| compound | symmetry | functional | product of electrical resistivity ρ and carrier mean free path λ [×10⁻¹⁶ Ω m²] |
|---|---|---|---|
| tetragonal Pt5IrCu6Ga2Mn3 | No. 123 | ML-DFT (r2SCAN) | 16.4 |
| orthorhombic SnNi2ScN | No. 63 | ML-DFT (r2SCAN) | 18.2 |